Machine-learning estimates, not calculations

We ran surrogate r2SCAN+rVV10 on Nb(100) with a ZrSi(111) overlayer and found that its work of separation is 3.48 J/m².
We ran surrogate r2SCAN+rVV10 on Fm-3m Rh(111) on Pm-3n V3Si(110) and found that its work of separation is 5.81 J/m².
When an Au(001)/Si-terminated W5Si3-structured W5Si3(110) stack is calculated with surrogate r2SCAN+rVV10 (remark: this method has passed no lab check, and failed one on pairs that react), the work of separation is 2.35 J/m².
When Pm-3m YZn(110) on Pnma GeS(001) is calculated with surrogate r2SCAN+rVV10 (remark: this method failed a lab check: work of separation), the work of separation is 1.66 J/m².
We ran surrogate r2SCAN+rVV10 on Li3Sb(111) with an In(110) overlayer (remark: this method failed a lab check: work of separation) and found that its work of separation is 0.68 J/m².
When CsPbF3(110) with a HfTe5(010) overlayer is calculated with surrogate r2SCAN+rVV10 (remark: this method failed a lab check: work of separation), the work of separation is 0.22 J/m².
We ran surrogate r2SCAN+rVV10 on P63/mmc C(0001) on P6/mmm YCu5(11-21) and found that its work of separation is 0.76 J/m².
We ran surrogate r2SCAN+rVV10 on C2/m Nb6C5(11-1) on P63/mmc Os(10-10) and found that its work of separation is 4.38 J/m².
We ran surrogate r2SCAN+rVV10 on NbAs2(20-1) with a LaPb3(110) overlayer and found that its work of separation is 1.83 J/m².
We ran surrogate r2SCAN+rVV10 on Co2AlSi2(0001) with a Pt(111) overlayer and found that its work of separation is 4.39 J/m².
We ran surrogate r2SCAN+rVV10 on VIr3(111) with a HoS(100) overlayer and found that its work of separation is 2.52 J/m².
When MgNb2O6(010) with a VTc(110) overlayer is calculated with surrogate r2SCAN+rVV10 (remark: this method failed a lab check: work of separation), the work of separation is 2.03 J/m².
When TaO2(100) with an Ir3Si4(100) overlayer is calculated with surrogate r2SCAN+rVV10, the work of separation is 1.67 J/m².
When Ca3PN(100) with a LaSn3(100) overlayer is calculated with surrogate r2SCAN+rVV10 (remark: this method failed a lab check: work of separation), the work of separation is 1.43 J/m².
We ran surrogate r2SCAN+rVV10 on Al(110) with a Re(0001) overlayer and found that its work of separation is 3.64 J/m².
When NdOBr(001) with a B13C2(0001) overlayer is calculated with surrogate r2SCAN+rVV10 (remark: this method failed a lab check: work of separation), the work of separation is 0.43 J/m².
When R-3m Al4C3(0001) on Fm-3m Ar(111) is calculated with surrogate r2SCAN+rVV10, the work of separation is 0.18 J/m².
When Hf3Ge2(110) with a TaS2(0001) overlayer is calculated with surrogate r2SCAN+rVV10, the work of separation is 2 J/m².
We ran surrogate r2SCAN+rVV10 on a Pt(001)/HfO2(001) (tetragonal zirconia type) stack (remark: this method failed a lab check: a work of adhesion's change between two substrates) and found that its work of separation is 1.32 J/m².
When LiGa(111) with a Cu6Sn5(001) overlayer is calculated with surrogate r2SCAN+rVV10, the work of separation is 1.49 J/m².
When a Na(110)/C40-structured NbSi2(0001) stack is calculated with surrogate r2SCAN+rVV10 (remark: this method has passed no lab check, and failed one on pairs that react), the work of separation is 1.2 J/m².
When PbO(100) with a trigonal GeO2(10-10) overlayer is calculated with surrogate r2SCAN+rVV10, the work of separation is 0.84 J/m².
We ran surrogate r2SCAN+rVV10 on P63/mmc Mg(0001) on Pm-3m PbTiO3(100) (remark: this method failed a lab check: work of separation) and found that its work of separation is 1.29 J/m².
When PdHg(101) with a Pd2B(010) overlayer is calculated with surrogate r2SCAN+rVV10, the work of separation is 2.7 J/m².